# Predictions of a model fitted to DFT for possibly hypothetical materials (not first-principles results)

ML-DFT (r2SCAN) run on Mg₃WO₆(1 1 3̄) in P2₁/c, No. 14 finished: IP = 6.81 eV
ML-DFT (r2SCAN) run on SrCoSi2O6 in C2/c, (010) surface finished: IP = 5.00 eV
ML-r2SCAN+rVV10 run on Cs₂Zn₃S₄(0 0 1) in Ibam, No. 72 finished: IP = 2.64 eV
ML-r2SCAN+rVV10 run on Zn2O2NCl5 in P-1, (010) surface finished: IP = 7.56 eV
ML-DFT (r2SCAN) run on SrLaAl₃O₇(0 0 1) in Cmm2, No. 35 finished: IP = 5.41 eV
ML-DFT (r2SCAN) run on Ba4Mn2BiNbO12 in R-3, (10-14) surface finished: IP = 4.71 eV
ML-DFT (r2SCAN) run on Ca₇V₃N₉(1 0 1̄) in P2₁, No. 4 finished: IP = 2.04 eV
ML-r2SCAN+rVV10 run on ordered SrTe₀.₅S₀.₅(112̄0) in P3m1, No. 156 finished: IP = 4.46 eV
ML-DFT (r2SCAN) run on Sr₃La₂Ge₄(1 1 0) in P2₁/c, No. 14 finished: IP = 2.51 eV
ML-r2SCAN+rVV10 run on RhSbS(0 1 0) in Pmn2₁, No. 31 finished: IP = 5.34 eV
ML-r2SCAN+U+rVV10 run on NaNpO₂(CO₃) in Pmn2₁, No. 31, (1 0 5)-oriented surface finished: IP = 5.22 eV
ML-r2SCAN+rVV10 run on Li₄RaAs₂(0001) in R3̄m, No. 166 finished: IP = 2.74 eV